Machine-learning estimates, not calculations

ML-estimated HSE06 predicts that a Cl interstitial defect neighboring a K interstitial defect in 3C-SiC [F-43m] has a binding energy (positive if they attract) (between neutral defects) of 1.29 eV.